Surrogate-model predictions

Within surrogate HSE06, the nearest-neighbour pair of the Hf vacancy and La at a site normally held by Hf in monoclinic HfO2 (remark: shallow levels aren't counted) is found to have a transition level above valence band (-1/-3) of 2.14 eV.